Compound, Symmetry, Case, Functional, Remark, Result
Au3 Ca2 Sr4 Zn1, P4mm, (001) facet, ML-r²SCAN, -, surface energy γ 0.47 J/m2
Al2 Ir8 Mg15 Y10, C2/m, -, ML-r²SCAN, -, predicted E_gap 0.00 eV
Ir3 O8, R3̄, -, ML-r²SCAN, -, G-modulus 95 GPa
La3Ag3Al8, Immm, -, ML-r²SCAN, -, compression modulus 77 GPa
zinc in gold at 750 K, -, -, ML-r²SCAN, -, Gibbs energy of GB segregation -0.19 eV
Fm-3m Ca(111) on P-3m1 Mg3Sb2(10-11), -, -, ML-r2SCAN+rVV10 with HSE06 band edges, this method failed a lab check, Schottky barrier height for electrons -0.18 eV
Ga1 Ir2 Ta1, Fm3̄m, -, ML-r²SCAN, -, Drude plasma frequency 4.52 eV
K1 La1 P2 Te6, P2₁/c, (100) facet, ML-r2SCAN+rVV10, -, surface energy γ 0.26 J/m2